These calculated values have been blurred a little, so none is exact.

Checked the approximate r²SCAN+rVV10 with HSE06 band edges hole barrier for Pm-3m LuPd(100) on Pbca ZnAs(100) (remark: this method failed a lab check: a barrier's change between two metals on one substrate) and got 0.6 eV.
We report the approximate r2SCAN metastable transition level above valence band (-1/-2) for a vacant zirconium site (Va_Zr) in m-zirconia (remark: the host may rearrange around v_Zr(-1); v_Zr can rearrange into a lower defect) as about 1.26 eV.
Estimated electron barrier for the HfMo2/AlGaSb2(001) contact (remark: this method failed its lab check) (approximate r²SCAN with HSE06 band edges): 0.7 eV.
Here the electron barrier from the first layer into the second for the interface of In0.625Al0.1875Ga0.1875P with GaAs0.6875P0.3125 grown on GaAs0.6875P0.3125(001) is given by approximate HSE06 + SOC as -0.04 eV.
We consider Mo on In's site next to Si on In's site in bixbyite In2O3 (Ia-3), for which the approximate r2SCAN transition level above valence band (+3/+2) is 1.28 eV.
Based on approximate r²SCAN+rVV10 with HSE06 band edges, the hole barrier from the lower sheet into the upper for SnS2 on MoTe2 (remark: unreliable, as it has next to no gap; this method failed a lab check: barrier for holes) is estimated at 2.2 eV.
The approximate r2SCAN number for the transition level above valence band (+3/+2) of a phosphorus-on-silicon substitution next to the carbon self-interstitial (P_Si–C_i) in 4H-silicon carbide is -0.5 eV.
[approximate r2SCAN] The unrelaxed work of separation for Fe3Os on an a-SiO2 substrate (remark: a learned potential made the glass) is 0.8 J/m².
Evaluating the binding energy (positive if they attract) (In_Ga(0) + O_i(+1) → In_Ga–O_i(+1)) for an indium-on-gallium substitution next to the oxygen self-interstitial (In_Ga–O_i) in monoclinic gallium oxide with approximate r2SCAN gives about -0.29 eV.
In the approximate dielectric-dependent hybrid + SOC description of the interface of β-Al0.25Ga1.75O3 with β-Ga2O3 grown on β-Al0.5Ga1.5O3(001), the electron barrier from the first layer into the second is -0.08 eV.
According to approximate r²SCAN+rVV10 with HSE06 band edges, the conduction offset (film less substrate) for Pnma BaCl2(001) on F-43m InSb(111)A equals about 2.28 eV.
With exchange and correlation described by approximate PBE0, the transition level above valence band (+2/0) for a sulfur-on-oxygen substitution next to the oxygen self-interstitial (S_O–O_i) in β-gallium oxide (C2/m) (remark: S_O–O_i(+2) has rearranged away from the named sites) is 2.7 eV.
Checked the approximate r2SCAN segregation energy (from the interior of Si) for the Si-on-Si0.75Ge0.25(001) heterojunction with Te incorporated on an interfacial Ge or Si lattice site (1.66×10¹⁴ per cm²) (remark: the alloy is an ordered stand-in) and got about 0.0 eV.
What does approximate r2SCAN give for the solute-vacancy binding energy (positive if they attract) of diffusion of the Si_Rh-Va_Rh complex in fcc rhodium? about 0.0 eV.
For a system consisting of the VPt/ZnO(000-1) contact (remark: this method failed its lab check), the approximate r²SCAN with HSE06 band edges electron barrier is about 0.58 eV.
